Machine-learning estimates, not calculations

At the ML-HSE06 level, the Bi_Ge-Zn_Ge complex in diamond-cubic Ge (Fd-3m) shows a binding energy of the pair in charge state -1 of 0.8 eV.
At the surrogate HSE06 level, Ag occupying one Si site directly beside Cr at an interstitial site in silicon (remark: shallow levels aren't counted) shows an energy of the 0/-1 transition above the valence band top of 0.89 eV.
According to ML-HSE06, one O atom in an interstitial position and an extra N atom between lattice sites on neighbouring sites in 3C-SiC has an energy released by the reaction N_i(+1) + O_i(0) → N_i–O_i(+1) of 1.79 eV.
According to ML-HSE06, Ge_int in charge state +4 in Si3N4 (β-phase) has a hopping barrier for long-range diffusion of 0.43 eV.
According to surrogate HSE06, Al on Zr's site next to Si on Zr's site in monoclinic ZrO2 (P21/c) has an equilibrium binding energy at the conduction band's bottom of 0.14 eV.
At the estimated HSE06 level, the first-neighbour pair formed by interstitial Cl and substitutional Y on the Ga site in zinc-blende GaAs shows a binding energy (positive if they attract) (Y_Ga(0) + Cl_i(+1) → Y_Ga–Cl_i(+1)) of 0.38 eV.
At the ML-estimated HSE06 level, a nearest-neighbor pair of a Ge atom occupying a Ga site and Cd in place of one Zn atom in crystalline InGaZnO4, with Ga and Zn ordered in rows shows an energy released by the reaction Cd_Zn(0) + Ge_Ga(+1) → Cd_Zn–Ge_Ga(+1) of 0.06 eV.
At the ML-predicted HSE06 level, W on Zr's site next to interstitial Mn in Hf0.5Zr0.5O2 in hafnia's polar orthorhombic form, with Hf and Zr in alternate (001) planes shows a fixed-charge binding energy for W_Zr(0) + Mn_i(0) → W_Zr–Mn_i(0) of 0.71 eV.
According to surrogate HSE06, the 1NN complex of an empty Hf lattice site with a single Be atom replacing Si in hafnon, HfSiO4 has a pair binding energy at total charge -2 of 1.09 eV.
According to surrogate HSE06, the Mn_Ga-P_N pair in wurtzite GaN (P63mc) has a binding energy (positive if they attract) (Mn_Ga(+1) + P_N(0) → Mn_Ga–P_N(+1)) of 0.81 eV.
At the ML-predicted HSE06 level, a Ga atom occupying an O site paired with interstitial Cl in wurtzite ZnO (P63mc) (remark: shallow levels aren't counted) shows a +4/+2 charge-state transition energy above the VBM of 0.48 eV.
According to ML-predicted HSE06, a complex of C replacing an Al atom and O in place of one N atom in wurtzite AlN has a neutral-state association energy of 3.43 eV.